About these data: all values are estimated by a machine-learned model of the named method and are neither calculated nor measured. Some random noise has been added.

[surrogate DFT (r2SCAN)] The dopant segregation energy (best interface site relative to the semiconductor interior, negative if the interface is preferred) for Se at a site normally held by Si at the interface of amorphous La$_{0.9}$Ga$_{0.1}$O$_{1.5}$ on SiGe(001) (remark: an idealized interface; a learned potential made the glass) is about -0.53 eV.
In the case of interstitial Au next to interstitial Ti in zinc-blende AlAs (F-43m), the binding energy Eb (> 0 is attractive) for neutral defects from surrogate hybrid DFT (HSE06) is 1.5 eV.
Question: For Al-terminated 211 MAX-type V$_{2}$AlC(0001) covered first with 2.6 atoms of N per square nanometre and then with Sn(100) (remark: this method has passed no lab check, and failed one on pairs that react), what is the work of separation (relaxed separated slabs minus the joined interface, per unit area, with the impurity on its preferred side) in surrogate r2SCAN+rVV10? Answer: 1.4 J/m^2.
The entry for amorphous SiO$_{1.22}$N$_{0.52}$ on Si(001) with interstitial S at the interface (remark: an idealized interface; a learned potential made the glass) records the surrogate DFT (r2SCAN) energy of segregation (dopant at the optimal interface site minus dopant in the semiconductor) as about -2.2 eV.
The surrogate DFT (r2SCAN) result for the interfacial segregation energy of C at an interstitial site sitting between the VSi$_{2}$ (CrSi2 type) film and the SiGe(001) surface (remark: an idealized interface) is about -2.48 eV.
Entry for an overlayer of Au(111) on Mo-terminated rhombohedral MoB2-type MoB$_{2}$(0001) with 3.6 F atoms per square nanometre at the buried interface (remark: this method has passed no lab check, and failed one on pairs that react): surrogate r2SCAN+rVV10 relaxed work of separation = about 2.4 J/m^2.
For a system consisting of Ba on Ce's site next to interstitial Mn in ceria (CeO2) (Fm-3m), the surrogate hybrid DFT (HSE06) binding energy (positive if they attract) (between neutral defects) is 3.25 eV.
Density functional theory with surrogate DFT (r2SCAN) puts the interfacial dopant segregation energy for the Se_Ge substitutional defect sitting between the YSb film and the Ge(001) surface (remark: an idealized interface) at -3.09 eV.
Checked the surrogate DFT (r2SCAN) segregation energy (final minus initial energy as the dopant leaves the semiconductor interior for the best interface site) for the WSi$_{2}$/SiGe(110) heterointerface hosting Pd at an interstitial site (remark: an idealized interface) and got -1.4 eV.
